At the ML-HSE06 level, Tl2NiMn2O6(0001) in #148 (from the bulk band edges) shows an ionization potential of 4.7 eV.